Surrogate-model predictions

film of Ti(0001) on ReB2(11−20)
functional: surrogate r2SCAN+rVV10
remark: this method has passed no lab check, and failed one on pairs that react
interfacial cleavage energy: 6.07 J/m²

Nb3Te4(10-10) (P6_3/m) covered by TiIr3(100) (Pm-3m)
functional: surrogate r2SCAN+rVV10
work of separation (WoS): 2.55 J/m²

film of Cr(110) on BeO(10−10)
functional: surrogate r2SCAN+rVV10
remark: this method failed a lab check: a work of adhesion's change between two substrates
interfacial cleavage energy: 1.4 J/m²

Rb2PtS2(001) (Immm) covered by TaON(100) (P2_1/c)
functional: surrogate r2SCAN+rVV10
work of separation (WoS): 0.64 J/m²

Ni2B(101) (I4/mcm) covered by ScNi2(100) (Fd-3m)
functional: surrogate r2SCAN+rVV10
work of separation (WoS): 4.05 J/m²

Mg(10-11) (P6_3/mmc) covered by HoTl(100) (Pm-3m)
functional: surrogate r2SCAN+rVV10
work of separation (WoS): 1.71 J/m²

Sr3SiO(010) (Pnma) covered by Cu3Ge(001) (Pmmn)
functional: surrogate r2SCAN+rVV10
remark: this method failed a lab check: work of separation
work of separation (WoS): 1.29 J/m²

Pm-3m TiRe(100) on P4/mmm FePt(101)
functional: surrogate r2SCAN+rVV10
work of separation (WoS): 4.37 J/m²

ZrOS(100) (P2_13) covered by YPt3(110) (Pm-3m)
functional: surrogate r2SCAN+rVV10
remark: this method failed a lab check: work of separation
work of separation (WoS): 2.3 J/m²

BaAg2(121) (Imma) covered by NbN(100) (Fm-3m)
functional: surrogate r2SCAN+rVV10
work of separation (WoS): 1.18 J/m²

HfSiS(001) (P4/nmm) covered by BaPd(010) (Cmcm)
functional: surrogate r2SCAN+rVV10
work of separation (WoS): 0.8 J/m²

Mo5Si3(100) (I4/mcm) covered by Pd2B(010) (Pnnm)
functional: surrogate r2SCAN+rVV10
work of separation (WoS): 3.66 J/m²

R-3m LiPb(11-20) on Fm-3m K2PtCl6(110)
functional: surrogate r2SCAN+rVV10
remark: this method failed a lab check: work of separation
work of separation (WoS): 0.95 J/m²

film of Cu(111) on Al-ended AlB2(0001)
functional: surrogate r2SCAN+rVV10
remark: this method has passed no lab check, and failed one on pairs that react
interfacial cleavage energy: 3.26 J/m²

ZnTe(110) (F-43m) covered by GdAlO3(001) (Pnma)
functional: surrogate r2SCAN+rVV10
work of separation (WoS): 0.62 J/m²

YB12(110) (Fm-3m) covered by NdPt2(110) (Fd-3m)
functional: surrogate r2SCAN+rVV10
work of separation (WoS): 4.17 J/m²